According to ML-HSE06, orthorhombic TlSc2ClO8 (Cmmm) has an estimated min. direct gap of 2.8 eV. According to ML-HSE06, monoclinic Ba2TiMo8O28 (P2_1/c) has an estimated min. direct gap of 3.9 eV.